These calculated values have been blurred a little, so none is exact

approximate HSE06 gives Si-site Hf paired with O-site N in alpha-quartz SiO$_{2}$ (remark: the host may rearrange around Hf_Si–N_O(+4); Hf_Si–N_O(+4) may not be converged; Hf_Si–N_O(+3) may not be converged) a transition level ε(4+/3+) measured from the VBM of 0.04 eV.